Approximate values from a learned model (not simulated directly)

According to ML-DFT-r2SCAN, Cs3 O8 P2 Tb1 (P-3m1, trigonal) has an energy of formation of -2.8 eV per atom.